Compound	Theory	Barrier height for holes going from the film to the substrate [eV]
tetragonal Ba2ZnN2(110) on rhombohedral magnesium cyanamide (01-12)	ML-r2SCAN+rVV10 with HSE06 band edges	1.8
rhombohedral manganese titanate (10-14) on hexagonal boron nitride (0001)	ML-r2SCAN+rVV10 with HSE06 band edges	0.2
I-42d CuPN2(100) on Fd-3m ZnAl2S4(111)	ML-r2SCAN+rVV10 with HSE06 band edges	0.5
I41/amd TiO2(101) on C2/m As2Te3(001)	ML-r2SCAN+rVV10 with HSE06 band edges	-3.2